Surrogate-model predictions

3C-silicon carbide, diffusion of carbon-site manganese via carbon vacancies, neutral charge state / surrogate DFT (r2SCAN) / migration barrier 4.95 eV